Machine-learned estimates follow: all values approximate what the named method would give, and none is a calculation or measurement. Some random noise has been added.

The table lists the ML-predicted r2SCAN dopant segregation energy (positive if the dopant prefers the semiconductor interior to every interface site) for interstitial Al at the Cr/Si(111) interface (remark: an idealized interface) as about -2.2 eV.
Estimated bulk-to-interface segregation energy for the Ge-on-Si substitution at the Si(001) face beneath a layer of HfGe (remark: an idealized interface) (ML-predicted r2SCAN): -0.2 eV.
We consider Tl(0001) on OsB2(110) (ruthenium diboride structure) with an amount of O equivalent to 1.25 ML trapped beneath the film (remark: this method has passed no lab check, and failed one on pairs that react), for which the ML-predicted r2SCAN+rVV10 relaxed film-substrate work of separation is 1.37 J/m².
Note that the ML-predicted HSE06 trapping energy (energy released when the neutral cluster binds one more neutral interstitial) for the complex formed when one Fe atom in an interstitial position joins a vacancy whose nearest neighbours include four Ge in silicon is about 3.0 eV.
The predicted defect binding energy (pair and separate parts all uncharged, positive means bound) for substitutional N on the Si site and As substituting for Ge side by side in SiGe, ordered as zinc blende (the real alloy is random), using ML-predicted HSE06, is 1.30 eV.
The ML-predicted r2SCAN result for the relaxed work of separation (impurity left on the energetically preferred surface) of the NiAl(110)/Ta2C(01-12) (anti-CdI2 structure) interface with 1.2e15 O atoms per square centimetre (remark: not checked against measurements) is about 1.1 J/m².
